Estimated by a model fitted to DFT

Q: What does ML-r²SCAN+rVV10 give for Fm-3m Rh(111) on Pm-3m NbO(100)?
A: The W_sep is 5.13 J m⁻².

Q: What does ML-r²SCAN+rVV10 give for YRh2(100)/cubic CdS(100) (remark: this method failed a lab check: work of separation)?
A: The W_sep is 2.19 J m⁻².

Task: estimate the ML-r²SCAN+rVV10 result for AgCl(100)/Ca4As2O(001).
Answer: W_sep 1.23 J m⁻²

Task: estimate the ML-r²SCAN+rVV10 result for Nb3Se4(10-10)/AlInP2(100) [zincblende (110)] (remark: this method failed a lab check: work of separation).
Answer: W_sep 1.06 J m⁻²